Estimated by a model fitted to DFT

| compound | method | work of separation (WoS) [J m-2] |
|---|---|---|
| P4/nmm AcOCl(001) on R-3m KSmS2(10-14) | ML-estimated r2SCAN+rVV10 | 0.7 |